Surrogate-model predictions

I4/m Zr5Te4(100) on Pnma Ni2Si(100); ML-estimated r2SCAN+rVV10; work of separation 1.7 J/m²
Nb$_{3}$Ge(100) on top of NaN$_{3}$(01$\bar{1}$2); ML-estimated r2SCAN+rVV10 (remark: this method failed a lab check: work of separation); work of separation 0.98 J/m²
Y$_{2}$SiO$_{5}$($\bar{1}$11)/Cr(110) interface; ML-estimated r2SCAN+rVV10 (remark: this method failed a lab check: a work of adhesion's change between two substrates); work of separation 1.64 J/m²
NbSe$_{2}$(0001) on top of Ba$_{3}$Nb$_{2}$O$_{8}$(0001); ML-estimated r2SCAN+rVV10 (remark: this method failed a lab check: work of separation); work of separation 0.41 J/m²
CaBr$_{2}$(110) on top of GeF$_{2}$(011); ML-estimated r2SCAN+rVV10; work of separation 0.44 J/m²
hexagonal C(0001) on top of RbNdSe$_{2}$(10$\bar{1}$1); ML-estimated r2SCAN+rVV10 (remark: this method failed a lab check: work of separation); work of separation 0.21 J/m²
PrH$_{2}$(110) on top of PaAs(100); ML-estimated r2SCAN+rVV10; work of separation 1.45 J/m²
KSnAs(10$\bar{1}$0) on top of KZnF$_{3}$(100); ML-estimated r2SCAN+rVV10; work of separation 0.69 J/m²
Fm-3m TiN(100) on I-42d AgAlTe2(110); ML-estimated r2SCAN+rVV10 (remark: this method failed a lab check: work of separation); work of separation 0.66 J/m²
Ta-terminated tungsten carbide-structured TaN(0001)/Mg(0001) interface; ML-estimated r2SCAN+rVV10 (remark: this method has passed no lab check, and failed one on pairs that react); work of separation 2.94 J/m²
In(101) on YAlO3(010) (orthorhombic perovskite structure); ML-estimated r2SCAN+rVV10 (remark: this method failed a lab check: a work of adhesion's change between two substrates); work of separation 1.37 J/m²
BaSnO$_{3}$(100) on top of FeAs$_{2}$(101); ML-estimated r2SCAN+rVV10; work of separation 2.04 J/m²
P42/mnm IrO2(110) on P4/mmm PdHg(101); ML-estimated r2SCAN+rVV10; work of separation 1.63 J/m²
Pm-3m PaIr3(100) on P4/nmm LaCuOSe(101); ML-estimated r2SCAN+rVV10 (remark: this method failed a lab check: work of separation); work of separation 2.01 J/m²
NdSe(100) on top of Cu(111); ML-estimated r2SCAN+rVV10; work of separation 1.68 J/m²
ZrRu(110) on top of OsSi(110); ML-estimated r2SCAN+rVV10 (remark: this method failed a lab check: work of separation); work of separation 4.88 J/m²
C2/c CaAl4O7(100) on Fm-3m Li2S(111); ML-estimated r2SCAN+rVV10; work of separation 0.88 J/m²
Nb$_{3}$Au(111) on top of β-W(111); ML-estimated r2SCAN+rVV10; work of separation 6.36 J/m²
FePt(001) on top of Ca$_{3}$WO$_{6}$(001); ML-estimated r2SCAN+rVV10 (remark: this method failed a lab check: work of separation); work of separation 1.45 J/m²
Ti(0001) on top of SrS$_{2}$(001); ML-estimated r2SCAN+rVV10 (remark: this method failed a lab check: work of separation); work of separation 3.46 J/m²
Im-3m Ta(100) on Pm-3n V3Si(100); ML-estimated r2SCAN+rVV10; work of separation 4.93 J/m²
LaRhO$_{3}$(001) on top of BiFeO$_{3}$(11$\bar{2}$0); ML-estimated r2SCAN+rVV10; work of separation 3.08 J/m²
NbGe$_{2}$(10$\bar{1}$1) on top of MnTiO$_{3}$(01$\bar{1}$2); ML-estimated r2SCAN+rVV10 (remark: this method failed a lab check: work of separation); work of separation 1.41 J/m²
ZrSiS(001) on top of Cu$_{2}$CdGeSe$_{4}$(001); ML-estimated r2SCAN+rVV10 (remark: this method failed a lab check: work of separation); work of separation 0.36 J/m²